Estimated by a model fitted to DFT

| Crystal | Case | Theory | Remark | (+1/0) level measured from the valence band maximum [eV] |
|---|---|---|---|---|
| monoclinic ZrO2 | Be on the Zr site next to a Re atom occupying a Zr site | ML-predicted HSE06 | shallow levels aren't counted | 2.67 |